{"formula": "Si15.4Y12.6Al9.7Ti2.8O38N21.4 glass", "xc": "ML-HSE06", "remark": "a learned potential made the glass", "predicted energy gap including band tails [eV]": 3.63}
{"formula": "MgNiZn", "sg": "Cmcm, No. 63", "xc": "ML-r2SCAN", "predicted E_gap [eV]": 0.00}